Machine-learning estimates, not calculations

Within ML-estimated r2SCAN+rVV10, P63/mmc LiO(0001) on Fm-3m ScN(100) is found to have a work of interfacial separation of 1.1 J m-2.
Within ML-estimated r2SCAN+rVV10, the Er(101̄1)/Mo(100) interface is found to have a work of interfacial separation of 3.7 J m-2.
the NaCl(100)/SrHCl(001) interface was studied in ML-estimated r2SCAN+rVV10, where its work of interfacial separation equals 0.5 J m-2.
Within ML-estimated r2SCAN+rVV10, the TiAl(101)/YScO₃(110) interface (remark: this method failed a lab check: work of separation) is found to have a work of interfacial separation of 2.1 J m-2.